At the ML-r2SCAN meta-GGA level, Hf2CuGa [Amm2] shows a T_lum (film thickness 10 nm) of 37 %. At the ML-r2SCAN meta-GGA level, YCoAuAl [I4/mmm] shows a T_lum (film thickness 10 nm) of 26 %. At the ML-r2SCAN meta-GGA level, Zr5InPb3 [P63/mcm] shows a T_lum (film thickness 10 nm) of 25 %. At the ML-r2SCAN meta-GGA level, Sc2Si4Sn2Pd3Pt5 [I4/mmm] shows a T_lum (film thickness 10 nm) of 25 %.